a-Al2O3 covered by IrTl by ML-DFT-r2SCAN (remark: a learned potential made the glass; this method failed a lab check) → effective work function 4.0 eV
Zr3Mg on amorphous Al2O3 by ML-DFT-r2SCAN (remark: a learned potential made the glass; this method failed a lab check) → effective work function 3.5 eV
a-ZrO2 covered by FePb3 by ML-DFT-r2SCAN (remark: a learned potential made the glass; this method failed a lab check) → effective work function 4.2 eV
Sn3Ir on amorphous ZrO2 with 4.5 O/nm² between them by ML-DFT-r2SCAN (remark: a learned potential made the glass; this method failed a lab check) → effective work function 4.6 eV
a-Al2O3 covered by Y3Ba by ML-DFT-r2SCAN (remark: a learned potential made the glass; this method failed a lab check) → effective work function 3.3 eV
a-ZrO2 covered by GaHf3, interfacial oxygen 7 nm⁻² by ML-DFT-r2SCAN (remark: a learned potential made the glass; this method failed a lab check) → effective work function 3.6 eV
a-SiO2 covered by CoSc by ML-DFT-r2SCAN (remark: a learned potential made the glass; this method failed a lab check) → effective work function 3.3 eV
a-HfSiO4 covered by crystalline Ru3Ni by ML-DFT-r2SCAN (remark: a learned potential made the glass; this method failed a lab check) → effective work function 4.9 eV